Approximate values: calculated results with some random noise added.

Going by approximate HSE06, the (0/-) charge transition level below the CBM for the V_S-C_S associate in molybdenite (MoS2) (#194) should be about 0.53 eV.
The maximum E_saddle among steps that move the dopant obtained with approximate r2SCAN for diffusion of the Ti_Cd-V_Cd complex in zincblende CdTe (q=0) is 1.34 eV.
Going by approximate r2SCAN+rVV10 with HSE06 band edges, the barrier height for electrons going from GaS to CdCl2 for 1L-CdCl2/1L-GaS should be about 0.11 eV.
[approximate HSE06] The (-/2-) charge transition level above the VBM for N on Te's site next to a vacancy of Zn in ZnTe (F-43m) (remark: N_Te–v_Zn can rearrange into a lower defect) is about 0.23 eV.
In approximate HSE06, the complex binding energy for (B_Mg–B_Mg)²⁺ from B_Mg⁺ + B_Mg⁺ (energy cost of separating the pair) associated with B on Mg's site next to B on Mg's site in MgO (Fm-3m) is about 1.32 eV.
[approximate r2SCAN] The solute segregation energy at the strongest trapping site for Tc in hcp Co at 400 K is about -0.38 eV.
Within the approximate r2SCAN approximation, the solute-vacancy binding energy (positive = attractive) for diffusion of the Mo_Pt-V_Pt complex in fcc Pt takes the value 0.1 eV.
In this work, the barrier height for electrons going from AlSb to Al0.125Ga0.875As0.25Sb0.75 for the AlSb/Al0.125Ga0.875As0.25Sb0.75 heterojunction grown on InAs(001) at the approximate HSE06 + spin-orbit coupling level is -0.4 eV.
The approximate HSE06 value of the maximum E_saddle among steps that move the dopant for diffusion of the S_N-V_N complex in β-Si3N4 (q=+2) is 5.2 eV.
Modelling 1L-PtSeS/1L-WTe2 (remark: unreliable, as it has next to no gap; this method failed a lab check: barrier for holes) with approximate r2SCAN+rVV10 with HSE06 band edges, one finds that the barrier height for holes going from WTe2 to PtSeS is 1.47 eV.
The approximate r2SCAN+rVV10 with HSE06 band edges prediction for the barrier height for electrons going from HfSeS to PtSTe of 1L-PtSTe/1L-HfSeS is 1.5 eV.
